Surrogate-model predictions for real and hypothetical materials (not first-principles results)

ML-r²SCAN+rVV10 predicts that RhKRb<sub>2</sub>Cl<sub>6</sub> [#164] has a hole effective mass of 6.9 m_e.
ML-r²SCAN+rVV10 gives B<sub>28</sub>Cl<sub>2</sub>H<sub>22</sub>O<sub>18</sub>Sm<sub>2</sub> [No. 2] a hole effective mass of 8.4 m_e.
ML-DFT (r2SCAN) predicts that LiB3P2H12 [Cmcm] has a hole effective mass of 2.42 m_e.
ML-r²SCAN+rVV10 gives Br<sub>6</sub>MgRbTl [No. 149] a hole effective mass of 6.1 m_e.
ML-DFT (r2SCAN) gives thorium disulphide (ThS<sub>2</sub>) [No. 62] a hole effective mass of 0.73 m_e.
ML-HSE06 with spin-orbit coupling where it matters, averaged at 300 K, over all directions gives InGeS3 [R-3] an avg. m<sub>h</sub>* at the HSE06 level of 1.10 m_e.
ML-DFT (r2SCAN) gives As<sub>4</sub>BiO<sub>16</sub>Tl<sub>3</sub> [No. 82] a hole effective mass of 3.00 m_e.
ML-r²SCAN+rVV10 predicts that Au<sub>3</sub>Pr<sub>3</sub>Sb<sub>4</sub> [No. 220] has a hole effective mass of 1.24 m_e.
ML-r²SCAN+U predicts that CsF<sub>4</sub>Mn [No. 85] has a hole effective mass of 2.83 m_e.
ML-r²SCAN+rVV10 predicts that CaHfSe<sub>3</sub> [No. 62] has a hole effective mass of 0.54 m_e.
an ML model of a calculation of effective masses (r²SCAN on HSE06's structure, without spin-orbit coupling) predicts that Ca<sub>4</sub>S<sub>13</sub>Sb<sub>6</sub> [No. 38] has an average hole effective mass of 0.74 m_e.
ML-r²SCAN+rVV10 gives B<sub>12</sub>H<sub>22</sub>C<sub>8</sub>I<sub>2</sub>N<sub>2</sub>O<sub>9</sub> [No. 2] a hole effective mass of 9.1 m_e.